Predictions of a model fitted to DFT for possibly hypothetical materials.

When monoclinic Mg₅Ge₂O₈F₂ (P2₁/c) (absolute temperature 300 K) is calculated with ML-DFT (r2SCAN), the frequency at 90% cumulative lattice thermal conductivity is 184 cm^-1.
We ran ML-DFT (r2SCAN) on triclinic ZnNa₂P₃O₉ (P1̄) (absolute temperature 300 K) and found that its frequency at 90% cumulative lattice thermal conductivity is 212 cm^-1.
When monoclinic Li₂Ga₂Te₃S (C2) (absolute temperature 300 K) is calculated with ML-r2SCAN+rVV10, the frequency at 90% cumulative lattice thermal conductivity is 70.1 cm^-1.
We ran ML-r2SCAN+U on rhombohedral Sr₄ZnO₆ (R3̄c) (absolute temperature 300 K) and found that its frequency at 90% cumulative lattice thermal conductivity is 167 cm^-1.